Machine-learning estimates for known or invented materials.

[ML-PBEsol+U] Li4Tl3Ag2P3Se12 in I-42m: ε(0) = 19.4
[ML-GGA-PBEsol] ZrTaC in Pmmn: bulk resistivity at room temperature = 25.6 μΩ-cm
[ML-r²SCAN+rVV10 with HSE06 band edges] TbHg(100) (Pm-3m) on a barium titanate (11-20) (R3m) substrate (remark: this method failed a lab check; 4f levels left out): electron Schottky barrier = 0.22 eV
[ML-r²SCAN] SrNiGe2O6 in R3c, Ge_Ni–Ni_Ge double antisite, charge: 0: formation energy of a close antisite pair = 1.37 eV
[ML-r²SCAN+rVV10 with HSE06 band edges] tantalum nitride (110)–ML antimony telluride interface (remark: this method failed a lab check): electron Schottky barrier = -0.16 eV
[ML-HSE06+SOC] Zn0.9375Mg0.0625O/Ga0.3125Al0.6875N grown on GaN(10−10) (remark: this method failed a lab check): electron barrier from Mg0.0625Zn0.9375O into Al0.6875Ga0.3125N = 1.00 eV
[ML-r²SCAN+rVV10] lithium(110) (Im-3m) on a palladium silicide (11-21) (P-62m) substrate (remark: this method failed a lab check): work per unit area to separate the interface into two free surfaces = 2.22 J/m^2
[ML-HSE06+SOC] Al0.1875In0.8125As/Al0.4375In0.5625P grown on In0.5Al0.5As(001) (remark: this method failed a lab check): hole barrier from In0.8125Al0.1875As into In0.5625Al0.4375P = 0.53 eV
[ML-r²SCAN] Ti4CuGa3 in P4/mmm: ħω_p = 3.84 eV
[ML-r²SCAN+rVV10 with HSE06 band edges] RbTlGe6Se5S3 in C2/c, rubidium-on-selenium antisite (RbSe), in the growth that favours it most (remark: further charges may be stable): formation energy with the Fermi level at midgap = 2.13 eV
[ML-TASK] K5Na3Sb5Nb3O24 in P1: estimated band gap = 3.30 eV
[ML-HSE06] AlHfO2(BO3) in Cc, interstitial oxygen (O_i) (remark: further charges may be stable): (−/0) defect level above the top of the valence band = 2.35 eV